Surrogate-model predictions

{"formula": "HfZrO4", "sg": "Pc", "case": "Al on Zr's site next to B on Zr's site, an ordered alloy", "xc": "surrogate HSE06", "pairing energy for neutral pair from neutral constituents (energy released on pairing) [eV]": 1.24}
{"formula": "alpha-quartz germania", "case": "complex formed by a C-for-O substitution and an Y-for-Ge substitution", "xc": "ML-estimated HSE06", "pairing energy for neutral pair from neutral constituents (energy released on pairing) [eV]": 2.06}
{"formula": "beta-Ga2O3", "sg": "C2/m", "case": "B on Ga's site next to S on O's site", "xc": "estimated HSE06", "pairing energy for Fermi level in the middle of the gap (energy released on pairing) [eV]": 0.69}
{"formula": "hexagonal gallium(III) nitride", "case": "complex formed by a Ge-for-Ga substitution and a Li interstitial", "xc": "ML-predicted HSE06", "pairing energy for (Ge_Ga–Li_i)[0] from Ge_Ga[+1] + Li_i[+1] + 2 e⁻ (energy released on pairing) [eV]": -0.47}
{"formula": "monoclinic HfO2", "sg": "P21/c", "case": "Fe on Hf's site next to a vacancy of Hf", "xc": "ML-predicted HSE06", "pairing energy for (Fe_Hf–V_Hf)[−3] from Fe_Hf[−1] + V_Hf[−2] (energy released on pairing) [eV]": 0.14}
{"formula": "silicon-I", "case": "complex formed by an O interstitial and an O interstitial", "xc": "ML-HSE06", "pairing energy for Fermi level in the middle of the gap (energy released on pairing) [eV]": 0.64}
{"formula": "β-silicon nitride", "sg": "P6_3/m, hexagonal", "case": "complex formed by a Lu-for-Si substitution and a Si-on-N antisite defect", "xc": "ML-predicted HSE06", "pairing energy for neutral pair from neutral constituents (energy released on pairing) [eV]": 3.59}
{"formula": "zinc-blende gallium(III) arsenide", "case": "complex formed by a Te-for-As substitution and a Ni interstitial", "xc": "ML-estimated HSE06", "pairing energy for (Te_As–Ni_i)[+1] from Te_As[+1] + Ni_i[0] (energy released on pairing) [eV]": 0.05}
{"formula": "monoclinic IGZO", "sg": "P2/m, monoclinic", "case": "complex formed by a B-for-In substitution and a Zn-on-Ga antisite defect, chemically ordered alloy", "xc": "ML-HSE06", "pairing energy for (B_In–Zn_Ga)[+1] from B_In[+1] + Zn_Ga[0] (energy released on pairing) [eV]": 0.45}
{"formula": "HfSiO4", "sg": "I41/amd", "case": "N on O's site next to interstitial Na", "xc": "surrogate HSE06", "pairing energy for (N_O–Na_i)[+1] from N_O[0] + Na_i[+1] (energy released on pairing) [eV]": 0.21}
{"formula": "hexagonal boron nitride", "case": "complex formed by a N-on-B antisite defect and a Co interstitial", "xc": "surrogate HSE06", "pairing energy for (N_B–Co_i)[0] from N_B[0] + Co_i[0] (energy released on pairing) [eV]": 2.81}
{"formula": "alpha-quartz silicon dioxide", "case": "complex formed by a Sn-for-Si substitution and a Si vacancy", "xc": "ML-predicted HSE06", "pairing energy for (Sn_Si–V_Si)[0] from Sn_Si[0] + V_Si[0] (energy released on pairing) [eV]": 1.53}
{"formula": "alpha-aluminum oxide", "sg": "R-3c, rhombohedral", "case": "complex formed by a Be-for-Al substitution and a Sn-for-Al substitution", "xc": "ML-predicted HSE06", "pairing energy for neutral pair from neutral constituents (energy released on pairing) [eV]": 5.53}
{"formula": "cubic magnesia", "sg": "Fm-3m, cubic", "case": "complex formed by an Al-for-Mg substitution and a Sn-for-Mg substitution", "xc": "surrogate HSE06", "pairing energy for neutral pair from neutral constituents (energy released on pairing) [eV]": 0.76}
{"formula": "cubic diamond (carbon)", "case": "complex formed by substitutional Be and a K interstitial", "xc": "surrogate HSE06", "pairing energy for (Be_C–K_i)[0] from Be_C[−1] + K_i[+1] (energy released on pairing) [eV]": 2.4}
{"formula": "zinc-blende gallium(III) phosphide", "case": "complex formed by a Nb-for-Ga substitution and a F interstitial", "xc": "ML-predicted HSE06", "pairing energy for neutral pair from neutral constituents (energy released on pairing) [eV]": 1.63}